Si₄Hg₂As₈Se₁₅ (No. 59) | ML-DFT-HSE06 | predicted VBM–CBM gap: 1.5 eV